Estimated by a model fitted to DFT

We ran surrogate r2SCAN+rVV10 on cubic YPt$_{2}$(110) with a cubic Rh$_{2}$P(110) overlayer and found that its work of separation per unit area is 3.4 J/m2.
We ran surrogate r2SCAN+rVV10 on P63/mmc Ru(10-10) on P6/mmm YSi2(10-11) and found that its work of separation per unit area is 3.9 J/m2.